Values estimated by a neural network for materials that may not exist (not calculations).

CaGa2O6Te (space group No. 15) / ML-r2SCAN / energy of the next conduction band above the lowest one: 0.11 eV
CeCl6NaRb (space group No. 163) / ML-r2SCAN+rVV10 / energy of the next conduction band above the lowest one: 0.00 eV
FInMg2O3 (space group No. 7) / ML-r2SCAN / energy of the next conduction band above the lowest one: 2.83 eV
Cl2H12Sr7 (space group No. 174) / ML-r2SCAN / energy of the next conduction band above the lowest one: 0.02 eV
Ge19H24N4O2 (space group No. 1) / ML-r2SCAN+rVV10 / energy of the next conduction band above the lowest one: 0.22 eV
BeCl12Dy3GeH3K2 (space group No. 2) / ML-r2SCAN+rVV10 / energy of the next conduction band above the lowest one: 0.08 eV
HNiO4Se (space group No. 2) / ML-r2SCAN / energy of the next conduction band above the lowest one: 0.26 eV
Al2B4NdO12Sm (space group No. 148) / ML-r2SCAN / energy of the next conduction band above the lowest one: 0.09 eV
CuNaSe2 (space group No. 58) / ML-r2SCAN / energy of the next conduction band above the lowest one: 0.02 eV
CsLiPdSe3 (space group No. 63) / ML-r2SCAN+rVV10 / energy of the next conduction band above the lowest one: 0.28 eV
KPaS4Sn (space group No. 74) / ML-r2SCAN+rVV10 / energy of the next conduction band above the lowest one: 0.02 eV
CdFr2H4 (space group No. 62) / ML-r2SCAN / energy of the next conduction band above the lowest one: 0.08 eV
AlH3O3 (space group No. 2) / ML-r2SCAN+rVV10 / energy of the next conduction band above the lowest one: 2.60 eV
Ca8Gd15CuO32 (space group C2/m) / ML-r2SCAN / energy of the next conduction band above the lowest one: 2.29 eV
CsAg3Se2 (space group Fd-3m) / ML-r2SCAN / energy of the next conduction band above the lowest one: 0.61 eV
H34N4O28 (space group No. 2) / ML-r2SCAN+rVV10 / energy of the next conduction band above the lowest one: 0.24 eV
PPd2S4Tl (space group No. 121) / ML-r2SCAN / energy of the next conduction band above the lowest one: 0.81 eV
BaNaPSe3 (space group C2/m) / ML-r2SCAN+rVV10 / energy of the next conduction band above the lowest one: 0.51 eV
BaF4Zn (space group No. 62) / ML-r2SCAN / energy of the next conduction band above the lowest one: 1.15 eV
Ga2O29Pd5Sr15Zr (space group No. 52) / ML-r2SCAN / energy of the next conduction band above the lowest one: 0.00 eV
CaCl4K2 (space group No. 139) / ML-r2SCAN+rVV10 / energy of the next conduction band above the lowest one: 0.60 eV
Br4STl2 (space group No. 139) / ML-r2SCAN+rVV10 / energy of the next conduction band above the lowest one: 0.82 eV
C6H16CdN2Te11 (space group No. 15) / ML-r2SCAN+rVV10 / energy of the next conduction band above the lowest one: 0.03 eV
Br3FPtRb2 (space group No. 38) / ML-r2SCAN+rVV10 / energy of the next conduction band above the lowest one: 3.39 eV
Er2O12Se3 (space group No. 60) / ML-r2SCAN / energy of the next conduction band above the lowest one: 0.37 eV
Br3CdPSr2 (space group No. 6) / ML-r2SCAN+rVV10 / energy of the next conduction band above the lowest one: 0.57 eV
SrYAuSe3 (space group Cmm2) / ML-r2SCAN+rVV10 / energy of the next conduction band above the lowest one: 0.33 eV
Na3AsS4 (space group Pccm) / ML-r2SCAN+rVV10 / energy of the next conduction band above the lowest one: 0.16 eV
B3GeN4RbSe (space group No. 1) / ML-r2SCAN / energy of the next conduction band above the lowest one: 1.22 eV
H6NaNb (space group No. 148) / ML-r2SCAN / energy of the next conduction band above the lowest one: 0.38 eV
C17H17N3 (space group P-1) / ML-r2SCAN / energy of the next conduction band above the lowest one: 0.07 eV
NbO5Pa (space group No. 17) / ML-r2SCAN / energy of the next conduction band above the lowest one: 0.02 eV